Estimated by a model fitted to DFT

{"formula": "Fm-3m Co(100) on Fm-3m La(100)", "xc": "ML-r2SCAN+rVV10", "separation work [J m-2]": 3.43}
{"formula": "Ir(001)/Mo-terminated Mo2B(001) (CuAl2 type)", "xc": "ML-r2SCAN+rVV10", "remark": "this method has passed no lab check, and failed one on pairs that react", "ideal work of separation (W_sep) [J m-2]": 6.32}
{"formula": "R-3m HgIn(11-20) on Pm-3m Na3OCl(110)", "xc": "ML-r2SCAN+rVV10", "remark": "this method failed a lab check: work of separation", "separation work [J m-2]": 0.86}
{"formula": "Al(111) on TaN-ended Ta2N(10−11) (ε-Fe2N structure)", "xc": "ML-r2SCAN+rVV10", "remark": "this method has passed no lab check, and failed one on pairs that react", "ideal work of separation (W_sep) [J m-2]": 2.37}
{"formula": "BaCO3(101) [Pnma]/Si(100) [Fd-3m] interface", "xc": "ML-r2SCAN+rVV10", "separation work [J m-2]": 0.85}
{"formula": "Fm-3m Pb(110) on Pnma SrSnO3(001)", "xc": "ML-r2SCAN+rVV10", "remark": "this method failed a lab check: work of separation", "separation work [J m-2]": 0.8}
{"formula": "SrHg(100) [Pm-3m]/IrP3(100) [Im-3] interface", "xc": "ML-r2SCAN+rVV10", "remark": "this method failed a lab check: work of separation", "separation work [J m-2]": 2.32}
{"formula": "Im-3m Ra(110) on Fd-3m LaNi2(111)", "xc": "ML-r2SCAN+rVV10", "separation work [J m-2]": 1.05}
{"formula": "IrGe4(0001) [P3_121]/ScB2(0001) [P6/mmm] interface", "xc": "ML-r2SCAN+rVV10", "separation work [J m-2]": 3.63}
{"formula": "Mg(0001) [P6_3/mmc]/W(100) [Pm-3n] interface", "xc": "ML-r2SCAN+rVV10", "separation work [J m-2]": 2.87}
{"formula": "Li(110)/YB6(111) (calcium hexaboride type)", "xc": "ML-r2SCAN+rVV10", "remark": "this method has passed no lab check, and failed one on pairs that react", "ideal work of separation (W_sep) [J m-2]": 1.45}
{"formula": "V(110)/Li3PO4(110) (lithiophosphate type)", "xc": "ML-r2SCAN+rVV10", "remark": "this method failed a lab check: a work of adhesion's change between two substrates", "ideal work of separation (W_sep) [J m-2]": 0.8}
{"formula": "TiSi(001) [Pnma]/TiSi2(010) [Fddd] interface", "xc": "ML-r2SCAN+rVV10", "separation work [J m-2]": 2.48}
{"formula": "DyH2(111) [Fm-3m]/RbYS2(10-14) [R-3m] interface", "xc": "ML-r2SCAN+rVV10", "remark": "this method failed a lab check: work of separation", "separation work [J m-2]": 0.62}
{"formula": "AgAlSe2(110) [I-42d]/Ba2ZnN2(101) [I4/mmm] interface", "xc": "ML-r2SCAN+rVV10", "separation work [J m-2]": 0.53}
{"formula": "YPd3(100) [Pm-3m]/GaAs(110) [F-43m] interface", "xc": "ML-r2SCAN+rVV10", "remark": "this method failed a lab check: work of separation", "separation work [J m-2]": 2.23}
{"formula": "PrCd(110) [Pm-3m]/YSi(010) [Cmcm] interface", "xc": "ML-r2SCAN+rVV10", "separation work [J m-2]": 1.55}
{"formula": "ErSb(100) [Fm-3m]/FeAs2(101) [Pnnm] interface", "xc": "ML-r2SCAN+rVV10", "remark": "this method failed a lab check: work of separation", "separation work [J m-2]": 1.6}
{"formula": "Im-3m Ta(110) on Pbcn W2C(010)", "xc": "ML-r2SCAN+rVV10", "separation work [J m-2]": 5.47}
{"formula": "LiPb(10-11) [R-3m]/Zr3Ge(100) [P4_2/n] interface", "xc": "ML-r2SCAN+rVV10", "separation work [J m-2]": 2.12}
{"formula": "Ta2Si(211) [I4/mcm]/MoSe2(0001) [P6_3/mmc] interface", "xc": "ML-r2SCAN+rVV10", "remark": "this method failed a lab check: work of separation", "separation work [J m-2]": 0.91}
{"formula": "YNi2(110) [Fd-3m]/W5Si3(110) [I4/mcm] interface", "xc": "ML-r2SCAN+rVV10", "separation work [J m-2]": 4.51}
{"formula": "TmMg(110) [Pm-3m]/LiTa3O8(110) [C2/c] interface", "xc": "ML-r2SCAN+rVV10", "remark": "this method failed a lab check: work of separation", "separation work [J m-2]": 2.63}
{"formula": "NbAs(001) [I4_1md]/Mg(0001) [P6_3/mmc] interface", "xc": "ML-r2SCAN+rVV10", "separation work [J m-2]": 2.47}
{"formula": "ZnIn2Te4(100) [I-4]/PbF2(110) [Fm-3m] interface", "xc": "ML-r2SCAN+rVV10", "separation work [J m-2]": 0.23}
{"formula": "I-42d AgInSe2(110) on I4/mcm Ba3SiO5(001)", "xc": "ML-r2SCAN+rVV10", "separation work [J m-2]": 0.79}
{"formula": "Co2FeAl(110) [Fm-3m]/NbAu2(11-20) [P6/mmm] interface", "xc": "ML-r2SCAN+rVV10", "separation work [J m-2]": 4.23}
{"formula": "YZn(100) [Pm-3m]/ZnAl2S4(100) [Fd-3m] interface", "xc": "ML-r2SCAN+rVV10", "remark": "this method failed a lab check: work of separation", "separation work [J m-2]": 2.43}
{"formula": "V3Si(111) [Pm-3n]/PtSe2(0001) [P-3m1] interface", "xc": "ML-r2SCAN+rVV10", "separation work [J m-2]": 2.72}
{"formula": "LaGa2(0001) [P6/mmm]/LaB6(111) [Pm-3m] interface", "xc": "ML-r2SCAN+rVV10", "separation work [J m-2]": 1.72}
{"formula": "Pb(111)/WSi2(101) (molybdenum disilicide type)", "xc": "ML-r2SCAN+rVV10", "remark": "this method has passed no lab check, and failed one on pairs that react", "ideal work of separation (W_sep) [J m-2]": 1.45}
{"formula": "I4/mmm Sr3Ti2O7(001) on F-43m GaP(110)", "xc": "ML-r2SCAN+rVV10", "separation work [J m-2]": 0.65}